Estimates from a network trained on simulations.

Task: estimate the ML-r²SCAN result for a (1 0 0)-oriented surface of Ni$_{4}$ScAs$_{2}$ [P4$_{2}$/mnm, tetragonal].
Answer: isotropic surface stress f (tensile positive) 0.5 N/m

Task: estimate the ML-r²SCAN result for a (2 1 0)-oriented surface of SrO$_{2}$ [P4$_{2}$/mnm, tetragonal].
Answer: isotropic surface stress f (tensile positive) 0.9 N/m

Task: estimate the ML-r²SCAN result for the (001) surface of Li2CuCl4 [P21/c].
Answer: isotropic surface stress f (tensile positive) 0.1 N/m

Task: estimate the ML-r²SCAN result for the (11-20) surface of MnTiNbSe4 [R3m].
Answer: isotropic surface stress f (tensile positive) 0.7 N/m

Q: What does ML-r²SCAN give for the (100) surface of RhMn [Pm-3m]?
A: The isotropic surface stress f (tensile positive) is 1.7 N/m.

Task: estimate the ML-r²SCAN result for a (1 0 0)-oriented surface of In$_{2}$Zn$_{5}$Ba$_{3}$O$_{11}$ [F$\bar{4}$3m, cubic].
Answer: isotropic surface stress f (tensile positive) 0.1 N/m

Task: estimate the ML-r²SCAN result for the (11-20) surface of V3Pt [P63/mmc].
Answer: isotropic surface stress f (tensile positive) 1.4 N/m

Task: estimate the ML-r²SCAN result for the (010) surface of La2Hf2O7 [Cmc21].
Answer: isotropic surface stress f (tensile positive) 0.7 N/m

Q: What does ML-r²SCAN give for a (1 3 0)-oriented surface of Sn$_{6}$GeS$_{4}$ [Cmcm, orthorhombic]?
A: The isotropic surface stress f (tensile positive) is 0.3 N/m.

Task: estimate the ML-r2SCAN+U result for a (0001)-oriented surface of FeSbO$_{3}$ [P6$_{3}$/mmc, hexagonal].
Answer: isotropic surface stress f (tensile positive) 0.4 N/m

Task: estimate the ML-r²SCAN result for the (001) surface of SmOF [P4/nmm].
Answer: isotropic surface stress f (tensile positive) 0.6 N/m

Q: What does ML-r²SCAN give for the (11-21) surface of MnYGe [P-62m]?
A: The isotropic surface stress f (tensile positive) is 0.7 N/m.